Estimates, from a fitted model

# ML-estimated forbidden gap [eV]; ML-estimated thermal conductivity λ [W/mK]; ML-estimated Debye temperature [kelvin]; ML-estimated average volume per atom [Å³/atom]; ML-estimated high-frequency dielectric constant
Mg₃Se₁₃Sm₆Sn, 1.90 0.9 234 25 7.1
As₂BeSi, 1.70 63 457 18.7 9.4
Al0.12Cd0.88Sb0.1Te0.9, 1.38 1.1 166 33 7.8
Lu₀.₃₈Nd₀.₆₂VO₄, 3.55 6.1 395 13.9 3.97
ClHg₃S₄Sb, 2.30 0.43 154 25 7.1
Cu₁.₆Zn₀.₄O, 1.99 3.1 250 12.7 6.7
Pr4(GeTe4)3, 0.50 0.69 182 31 12.4
NbO0.5S1.5F, 1.62 2.3 263 18.8 6.9
Sr₂.₉₉Eu₀.₀₁Al₂O₆, 5.39 3.1 483 13.3 3.25
PRbS₄Zn, 3.57 1.3 223 26 4.08
CrCuS₄ [P1̄, No. 2], 0.75 2.7 371 16.9 11.8
La3Er5SiO14, 5.73 1.7 406 14.3 3.76
Cl₆LiRb₂Sc, 5.77 1.1 238 26 2.84
Cd₃MoSe₁₀Te₂, 1.52 0.62 164 27 8.2
O₂SScY, 4.15 7.2 478 15.3 4.92
Ba₄NaO₁₂YZn₆, 3.65 1.5 365 15.0 3.69
SbTe₂, 0.32 6.0 157 32 36.9
K₀.₂Na₀.₈Br [Fm3̄m, No. 225], 6.85 1.8 204 29 2.54
KIn₀.₈Hf₀.₂SnSe₄, 1.86 0.68 155 31 5.5
Gd₁.₉₈Eu₀.₀₂O₂S [P3̄m1, No. 164], 4.63 5.6 371 17.2 4.89
Ge0.4Sn0.6O2, 3.93 39 608 10.9 3.90
Al₁₀B₁₂O₄₁Sr₈, 5.94 3.2 451 13.0 2.50
HgAg₄Ge₂S₆.₈Se₀.₂ [Cc, No. 9], 1.71 0.26 198 22 6.7
As₂In₃KS₁₀, 2.39 0.9 209 25 5.5
Re₀.₉₅HW₀.₀₅O₄, 3.63 2.2 226 13.4 3.42
Ba₀.₁₂Sr₁.₈₈ZnWO₆, 3.65 2.4 365 12.6 4.24
Ti₀.₉Gd₀.₁O₂, 3.25 2.8 604 11.0 5.7
Ga₂NdS₆Sc, 2.11 1.3 304 21 6.4
Ce₀.₇Eu₀.₃O₁.₉₂₅, 2.93 6.3 417 13.5 5.4
DyLiS₂, 3.37 2.7 312 21 5.1
FeP₀.₉₉As₀.₀₁S₃, 1.64 4.6 262 19.6 6.8
RbCa₀.₉₆Mn₀.₀₄F₃, 8.79 2.8 370 17.6 1.95